Machine-learning estimates, not calculations

| Crystal | Space group | System | Method | Remark | Result |
|---|---|---|---|---|---|
| α-quartz silicon(IV) oxide | - | Ag_Si–As_Si pair | ML-predicted hybrid DFT (HSE06) | - | binding energy of the complex for neutral pair from neutral constituents (positive means attraction) 4.28 eV |
| tetragonal zirconium(IV) silicate | I41/amd, no. 141 | Ta_Si–Cr_i pair | surrogate hybrid DFT (HSE06) | shallow levels aren't counted | E(3+/2+) - E_VBM 2.62 eV |
| HfSiO4 | I41/amd | W on Hf's site next to Zn on Si's site | ML-estimated hybrid DFT (HSE06) | shallow levels aren't counted | acceptor ionization energy (0/−) 3.79 eV |
| tetragonal SrTiO3 | I4/mcm | Al on Sr's site next to interstitial Li | surrogate hybrid DFT (HSE06) | - | binding energy of the complex for Al_Sr (q = +1) + Li_i (q = +1) -> (Al_Sr-Li_i) (q = +2) (positive means attraction) 0.27 eV |
| baddeleyite (zirconium(IV) oxide) | - | P_Zr–Ta_Zr pair | ML-predicted hybrid DFT (HSE06) | shallow levels aren't counted | E_CBM - E(2+/0) 1.21 eV |
| zinc-blende gallium monoarsenide | - | Na_Ga–V_Ga pair | estimated hybrid DFT (HSE06) | - | binding energy of the complex for neutral pair from neutral constituents (positive means attraction) 1.34 eV |
| monoclinic HfO2 | P21/c | Cd on Hf's site next to La on Hf's site | ML-hybrid DFT (HSE06) | - | binding energy of the complex for Cd_Hf (q = -2) + La_Hf (q = -1) -> (Cd_Hf-La_Hf) (q = -3) (positive means attraction) -0.19 eV |
| bixbyite In2O3 | Ia-3 | B on In's site next to Si on In's site | surrogate hybrid DFT (HSE06) | shallow levels aren't counted | E(3+/2+) - E_VBM 0.14 eV |
| wurtzite AlN | P63mc | Ga on N's site next to Si on Al's site | surrogate hybrid DFT (HSE06) | shallow levels aren't counted | E(4+/3+) - E_VBM 0.44 eV |
| Rh | Fm-3m | Pd migration by the vacancy mechanism, fcc, on Rh's site, paired with a vacancy of Rh | ML-predicted DFT (r2SCAN) | - | migration barrier 1.85 eV |
| diamond cubic elemental silicon | - | Cl_Si–S_Si pair | surrogate hybrid DFT (HSE06) | - | binding energy of the complex for E_F at midgap (positive means attraction) 2.39 eV |
| 3C-carborundum | F-43m, no. 216 | interstitial As (As_i) diffusion, +3 charge state | surrogate DFT (r2SCAN) | - | migration barrier 3.45 eV |
| beta-gallium sesquioxide | - | La_Ga–La_Ga pair | estimated hybrid DFT (HSE06) | - | binding energy of the complex for Fermi level at the host's own trapped hole's level (positive means attraction) -0.13 eV |
| InGaZnO4 | P2/m | Sn on In's site next to Zr on In's site, an ordered alloy | surrogate hybrid DFT (HSE06) | - | binding energy of the complex for Sn_In (q = +1) + Zr_In (q = +1) -> (Sn_In-Zr_In) (q = +2) (positive means attraction) -0.27 eV |
| bulk 2H-tungsten(IV) selenide | P63/mmc, no. 194 | interstitial Ca (Ca_i) diffusion, +2 charge state | ML-estimated hybrid DFT (HSE06) | - | migration barrier 1.41 eV |
| cuprite red copper oxide | Pn-3m, no. 224 | interstitial Ba (Ba_i) diffusion, +2 charge state | ML-DFT (r2SCAN) | - | migration barrier 0.8 eV |
| rutile SnO2 | P42/mnm | Mg on Sn's site next to Ta on Sn's site | ML-hybrid DFT (HSE06) | shallow levels aren't counted | acceptor ionization energy (0/−) 0.84 eV |
| rock-salt magnesium monoxide | Fm-3m, no. 225 | interstitial I (I_i) diffusion, +3 charge state | estimated hybrid DFT (HSE06) | - | migration barrier 1.88 eV |
| ceria (ceric oxide) | Fm-3m, no. 225 | Al_Ce–F_O pair | ML-estimated hybrid DFT (HSE06) | - | binding energy of the complex for neutral pair from neutral constituents (positive means attraction) 3.13 eV |
| β-Si3N4 | P63/m | Cd on Si's site next to Zn on Si's site | ML-hybrid DFT (HSE06) | - | binding energy of the complex for Cd_Si (q = 0) + Zn_Si (q = 0) -> (Cd_Si-Zn_Si) (q = 0) (positive means attraction) 0.8 eV |
| rhombohedral yttrium oxide fluoride | R-3m, no. 166 | Y-vacancy-assisted migration of Y-site Sr, -4 charge state | ML-DFT (r2SCAN) | - | migration barrier 2.91 eV |
| zinc-blende ZnSe | F-43m, no. 216 | Zn-vacancy-assisted migration of Zn-site P, -1 charge state | surrogate hybrid DFT (HSE06) | - | migration barrier 2.09 eV |
| corundum (aluminum(III) oxide) | - | Ge_Al–Mn_Al pair | ML-predicted hybrid DFT (HSE06) | - | binding energy of the complex for Ge_Al (q = -1) + Mn_Al (q = -1) -> (Ge_Al-Mn_Al) (q = -2) (positive means attraction) -0.26 eV |
| wurtzite gallium mononitride | - | Ti_Ga–Cu_i pair | ML-estimated hybrid DFT (HSE06) | shallow levels aren't counted | E(3+/2+) - E_VBM 0 eV |